Compound  Space group  System  Method  Remark  Result
Cr₇HgMoPb₇O₃₂  P1  -  ML-DFT-r2SCAN  -  m_h* 7.2 mₑ
amorphous Ga48Ge8Se44  -  -  an ML model of a learned potential  -  ρ_mass 4.64 g/cc
glassy germanium-antimony-tellurium (22 at.% Ge, 10 at.% Sb and 68 at.% Te)  -  -  ML-r²SCAN+D3  a learned potential made the glass  ΔE_form 0.05 eV/atom
MoSSe monolayer (S side down) contacted by Pb(110)  -  -  ML-r²SCAN+rVV10 with HSE06 band edges  this method failed a lab check  barrier height Φ_Bn 0.22 eV
SmRhPdSb2  P4/nmm  -  ML-DFT-r2SCAN  -  plasma frequency 4.00 eV
NaAg₂TaSeS₃  Pmn2₁  -  ML-DFT-HSE06  -  high-frequency dielectric constant 4.61
Rb₆InAgTe₉Se₂  P-4m2  point defect V_In⁰, In-rich  ML-DFT-r2SCAN  -  formation energy E_f 2.81 eV
Cs₂SiTe₃(20-1)  C2/m  -  ML-DFT-PBEsol  -  ionization energy 3.98 eV
BaCu₂GeSe₄  P3₁21  point defect F_Se, at the chemical potential limit most favorable to the defect  ML-r²SCAN+rVV10 with HSE06 band edges  further charges may be stable  formation energy ΔE_f with the Fermi level at the center of the bandgap 1.74 eV
cesium potassium scandium telluride CsK₂Sc₉Te₁₂  C2/m  -  ML-r²SCAN+rVV10  -  plasma frequency 2.20 eV
intermetallic Sc₄Bi₆Pd₅Pt₅(0001)  P6₃  -  ML-RPBE  -  *CO adsorption energy ΔE from RPBE -1.05 eV
nickel iridium germanide NiIrGe₂  C2/m  -  ML-DFT-r2SCAN  -  modulus of elasticity in shear 76 GPa